Estimated by a model fitted to DFT

Be on C's site next to interstitial Li in C (space group Fd-3m) was studied in ML-estimated HSE06 hybrid DFT (remark: shallow levels aren't counted), where its (0/+1) thermodynamic transition level below the conduction band edge equals 4.93 eV.
The potassium-oxygen pair (K_i–O_i) in 4H-carborundum was studied in estimated HSE06 hybrid DFT (remark: shallow levels aren't counted), where its (-1/+1) thermodynamic transition level below the conduction band edge equals 1.03 eV.
The zinc-chlorine pair (Zn_Si–Cl_i) in Si (elemental silicon) was studied in ML-HSE06 hybrid DFT (remark: shallow levels aren't counted), where its (-1/0) thermodynamic transition level below the conduction band edge equals 0.66 eV.
Within estimated HSE06 hybrid DFT, the arsenic-rhenium pair (As_Al–Re_Al) in α-aluminium oxide (space group R-3c, #167) (remark: shallow levels aren't counted) is found to have a (+1/+2) thermodynamic transition level below the conduction band edge of 4.78 eV.
Within surrogate HSE06 hybrid DFT, the calcium-cadmium pair (Ca_Zr–Cd_Zr) in monoclinic zirconium oxide (space group P21/c, #14) (remark: shallow levels aren't counted) is found to have a (-1/0) thermodynamic transition level below the conduction band edge of 4.17 eV.
Within ML-HSE06 hybrid DFT, the iron-nitrogen pair (Fe_i–N_i) in monoclinic hafnium dioxide (remark: shallow levels aren't counted) is found to have a (+4/+5) thermodynamic transition level below the conduction band edge of 4.47 eV.
Within ML-predicted HSE06 hybrid DFT, a pair made of a substitutional indium impurity at the gallium site and interstitial vanadium in GaAs (gallium(III) arsenide) (remark: shallow levels aren't counted) is found to have a (+1/+2) thermodynamic transition level below the conduction band edge of 0.94 eV.
Within ML-predicted HSE06 hybrid DFT, Cd on Si's site next to Si on O's site in α-quartz SiO2 (space group P3221) (remark: shallow levels aren't counted) is found to have a (-2/-1) thermodynamic transition level below the conduction band edge of 2 eV.